{"compound": "SnAuTl", "space_group": "P6̄m2", "method": "ML-r2SCAN", "formation enthalpy [eV atom⁻¹]": -0.04}
{"compound": "ordered AuI₀.₅Br₀.₅O", "space_group": "R3̄", "method": "ML-r2SCAN", "formation enthalpy [eV atom⁻¹]": -0.09}
{"compound": "CeLi₂NaSb₂", "space_group": "P3̄m1", "method": "ML-HSE06+D3", "formation enthalpy [eV atom⁻¹]": -0.93}
{"compound": "In₃Y₂Ca", "space_group": "P4/mmm", "method": "ML-r2SCAN+rVV10", "formation enthalpy [eV atom⁻¹]": -0.60}
{"compound": "Lu2Y7N9", "space_group": "R-3", "method": "ML-HSE06", "formation enthalpy [eV atom⁻¹]": -1.83}
{"compound": "CoTi3S6", "space_group": "R-3", "method": "ML-r2SCAN", "formation enthalpy [eV atom⁻¹]": -1.39}
{"compound": "Y2Co4Ge3P", "space_group": "P4mm", "method": "ML-r2SCAN", "formation enthalpy [eV atom⁻¹]": -0.69}
{"compound": "La₄As₂O₃S₆", "space_group": "Iba2", "method": "ML-r2SCAN", "formation enthalpy [eV atom⁻¹]": -2.24}